* B2GaTi4(130) [Cmcm]: an ML model of the study of adsorption in HSE06+D4 (starting from r²SCAN's structures) energy of adsorption of H2O from the D4-corrected HSE06 hybrid functional -1.34 eV